Machine-learning estimates for possibly hypothetical materials

| Crystal | Space group | Theory | Shear modulus G [GPa] |
|---|---|---|---|
| Sr₃Er₃BeCu₂S₉ | I4̄, #82 | ML-DFT (r2SCAN) | 35.8 |